{"formula": "TlPt deposited on a-SiO2", "xc": "ML-r2SCAN", "remark": "a learned potential made the glass", "work per unit area to separate the interface without relaxation [J/m²]": 0.08}
{"formula": "Ta3Mn on amorphous ZrO2", "xc": "ML-r2SCAN", "remark": "a learned potential made the glass", "work per unit area to separate the interface without relaxation [J/m²]": 3.55}